Compound  Functional  Remark  Hole barrier from the first layer into the second [eV]
YScO3/PbHfO3 on AgTaO3(001)  an ML model of a dielectric-dependent hybrid+SOC  this method failed a lab check  -0.77
β-Al0.75In0.25GaO3/β-Al0.5In0.25Ga1.25O3 on β-Ga2O3(010)  an ML model of a dielectric-dependent hybrid+SOC  this method failed a lab check  -0.08
Sr0.5Pb0.5Hf0.25Sn0.75O3/BaZrO3 heterostructure, pseudomorphic on SrSnO3(001)  an ML model of a dielectric-dependent hybrid+SOC  this method failed a lab check  0.97
β-Al0.75In0.5Ga0.75O3/β-Ga1.75Al0.25O3 heterostructure, pseudomorphic on β-In0.25Ga1.75O3(001)  an ML model of a dielectric-dependent hybrid+SOC  this method failed a lab check  0.01
Pb0.5Sr0.5SnO3/LaSc0.75Al0.25O3 heterostructure, pseudomorphic on SrSnO3(001)  an ML model of a dielectric-dependent hybrid+SOC  this method failed a lab check  0.47
La0.5Bi0.5Al0.75Sc0.25O3/YScO3 heterostructure, pseudomorphic on SrTiO3(001)  an ML model of a dielectric-dependent hybrid+SOC  this method failed a lab check  0.31
YLuO3/KNb0.75Ta0.25O3 heterostructure, pseudomorphic on YLuO3(001)  an ML model of a dielectric-dependent hybrid+SOC  this method failed a lab check  0.13
PbHfO3/BaTiO3 heterostructure, pseudomorphic on SrHfO3(001)  an ML model of a dielectric-dependent hybrid+SOC  this method failed a lab check  0.45
β-AlGa0.5In0.5O3/β-Al0.5In0.25Ga1.25O3 heterostructure, pseudomorphic on β-Al1.25In0.25Ga0.5O3(−201)  an ML model of a dielectric-dependent hybrid+SOC  this method failed a lab check  0.08
Sr0.5Ba0.5HfO3/SrZrO3 heterostructure, pseudomorphic on BaZrO3(001)  an ML model of a dielectric-dependent hybrid+SOC  this method failed a lab check  0.06
β-Al1.25In0.25Ga0.5O3/β-Ga1.25Al0.75O3 heterostructure, pseudomorphic on β-Ga2O3(001)  an ML model of a dielectric-dependent hybrid+SOC  this method failed a lab check  -0.16
β-AlGaO3/β-AlIn0.5Ga0.5O3 on β-Ga2O3(001)  an ML model of a dielectric-dependent hybrid+SOC  this method failed a lab check  -0.17
PbTiO3/AgNbO3 heterostructure, pseudomorphic on PrScO3(001)  an ML model of a dielectric-dependent hybrid+SOC  this method failed a lab check  0.26
β-Al1.25In0.25Ga0.5O3/β-Al1.25In0.5Ga0.25O3 heterostructure, pseudomorphic on β-AlIn0.25Ga0.75O3(−201)  an ML model of a dielectric-dependent hybrid+SOC  this method failed a lab check  -0.25
β-In0.25Ga1.75O3/β-Al1.25In0.5Ga0.25O3 on β-Al1.25In0.5Ga0.25O3(−201)  an ML model of a dielectric-dependent hybrid+SOC  this method failed a lab check  0.06
PbTiO3/KNbO3 on K0.5Ag0.5NbO3(001)  an ML model of a dielectric-dependent hybrid+SOC  this method failed a lab check  1.00
LaAlO3/NaSbO3 heterostructure, pseudomorphic on GdScO3(001)  an ML model of a dielectric-dependent hybrid+SOC  this method failed a lab check  0.69
LaY0.25Sc0.75O3/Sr0.5Ba0.5HfO3 heterostructure, pseudomorphic on PbZr0.5Sn0.5O3(001)  an ML model of a dielectric-dependent hybrid+SOC  this method failed a lab check  0.47
β-Ga2O3/β-AlGa0.75In0.25O3 heterostructure, pseudomorphic on β-Al0.25Ga1.75O3(001)  an ML model of a dielectric-dependent hybrid+SOC  this method failed a lab check  0.13
CaHfO3/CaZrO3 heterostructure, pseudomorphic on CaTiO3(001)  an ML model of a dielectric-dependent hybrid+SOC  this method failed a lab check  0.04
KNbO3/KTa0.75Nb0.25O3 on KNbO3(001)  an ML model of a dielectric-dependent hybrid+SOC  this method failed a lab check  0.15
SrSnO3/LaLuO3 on SrZrO3(001)  an ML model of a dielectric-dependent hybrid+SOC  this method failed a lab check  -0.97
Ca0.5Sr0.5TiO3/KNb0.75Ta0.25O3 heterostructure, pseudomorphic on SrTiO3(001)  an ML model of a dielectric-dependent hybrid+SOC  this method failed a lab check  0.25
NaNbO3/PbHf0.25Ge0.75O3 on PrScO3(001)  an ML model of a dielectric-dependent hybrid+SOC  this method failed a lab check  -0.62